ML estimates for possibly hypothetical materials (not first-principles results).

Ni2GaAuN (space group P4/mmm) / ML-r2SCAN / reflectance at the dip minimum 38.5 %
SrTa4Sn (space group F-43m) / ML-r2SCAN / reflectance at the dip minimum 47.0 %
Pd6CuGa5 (space group P2/m, No. 10) / ML-r2SCAN / reflectance at the dip minimum 35.3 %
La6B2Ru2N7 (space group Cmmm, No. 65) / ML-r2SCAN / reflectance at the dip minimum 28.2 %
CrMn2CoN (space group P4/mmm, No. 123) / ML-r2SCAN / reflectance at the dip minimum 43.7 %
PbYTeSe (space group R3m, No. 160) / ML-r2SCAN+rVV10 / reflectance at the dip minimum 28.0 %
ZrSc10S10 (space group R-3m) / ML-r2SCAN+rVV10 / reflectance at the dip minimum 13.4 %
SrZrFeAg (space group F-43m) / ML-r2SCAN / reflectance at the dip minimum 45.6 %
NbPt3 (space group Pmmn, No. 59) / ML-r2SCAN / reflectance at the dip minimum 54.7 %
Ba2Gd3Mn3Al8Fe6Pt4 (space group P2/m, No. 10) / ML-r2SCAN / reflectance at the dip minimum 45.8 %
Ca3Co2Ge4 (space group C2/m, No. 12) / ML-r2SCAN / reflectance at the dip minimum 40.9 %
Sr3Ag4Zn2 (space group C2/m, No. 12) / ML-r2SCAN / reflectance at the dip minimum 64.6 %
Sr2In3ZnGe4 (space group P-4m2, No. 115) / ML-r2SCAN / reflectance at the dip minimum 52.8 %
Be3CoB3 (space group Imm2) / ML-r2SCAN / reflectance at the dip minimum 39.2 %
Sc8Te12S (space group C2, No. 5) / ML-r2SCAN+rVV10 / reflectance at the dip minimum 34.3 %
Ti3Mg3RhGe2 (space group P-62m, No. 189) / ML-r2SCAN / reflectance at the dip minimum 44.0 %
Si6Ir5Pd (space group Pnnm, No. 58) / ML-r2SCAN / reflectance at the dip minimum 39.6 %
Ba2SrIn2 (space group C2/m, No. 12) / ML-r2SCAN / reflectance at the dip minimum 42.0 %
Ba2Mn2Zn10Cu3 (space group Cmcm, No. 63) / ML-r2SCAN / reflectance at the dip minimum 57.1 %
Ba3PbO (space group Pm-3m) / ML-r2SCAN+rVV10 / reflectance at the dip minimum 31.7 %
SrPd3 (space group Pm-3m) / ML-r2SCAN / reflectance at the dip minimum 38.1 %
ZrPdFeIn (space group F-43m, No. 216) / ML-r2SCAN / reflectance at the dip minimum 42.6 %
YScZnGa (space group F-43m, No. 216) / ML-r2SCAN / reflectance at the dip minimum 48.8 %
TeNi2Cd (space group Fm-3m, No. 225) / ML-r2SCAN / reflectance at the dip minimum 41.3 %
YMgCu2Ge2 (space group P-3m1, No. 164) / ML-r2SCAN / reflectance at the dip minimum 40.1 %
Ba5Mg2Ag (space group I4/mcm, No. 140) / ML-r2SCAN / reflectance at the dip minimum 41.4 %
Sc6AlRu5 (space group Immm, No. 71) / ML-r2SCAN / reflectance at the dip minimum 41.1 %
Ca8Al12Zn18Pd3Au7 (space group Amm2) / ML-r2SCAN / reflectance at the dip minimum 56.6 %
LaV3Sb4 (space group P6_3/mmc, No. 194) / ML-r2SCAN / reflectance at the dip minimum 41.4 %
LuPt2Si2 (space group P4/nmm, No. 129) / ML-r2SCAN / reflectance at the dip minimum 36.4 %
Ta2MoSi (space group P42/nbc) / ML-r2SCAN / reflectance at the dip minimum 52.7 %
Ni6Al2B (space group Fm-3m, No. 225) / ML-r2SCAN / reflectance at the dip minimum 37.3 %